Estimates for ideal, clean interfaces

Calculations on cubic LaSe (100) on a hexagonal Ti2InN (0001) substrate with estimated r2SCAN+rVV10 yield a work per unit area to separate the interface into two free surfaces of 1.94 J m-2.

With estimated r2SCAN+rVV10, we obtain for hexagonal Sc5Si3 (0001) on a cubic Ca (111) substrate a work per unit area to separate the interface into two free surfaces of 1.7 J m-2.